Within ML-r2SCAN, Au2AgGe (No. 225) is found to have an E_form of 0.11 eV/atom. Within ML-r2SCAN+rVV10 with HSE06 band edges, a P21/m MoTe2(001)/P63/mmc InGaO3(10-10) Schottky contact (remark: this method failed a lab check) is found to have an n-type Schottky barrier height of 1.00 eV. The neutral point defect Vac_{Ni} in NiPtP (No. 189) (Ni-rich) was studied in ML-r2SCAN, where its defect formation energy equals 0.17 eV. a ThHfO4(0 0 1) slab (No. 15) was studied in an ML model of the study of adsorption in HSE06+D4 (starting from r2SCAN's structures), where its E_ads(F) from HSE06+D4 equals 1.28 eV.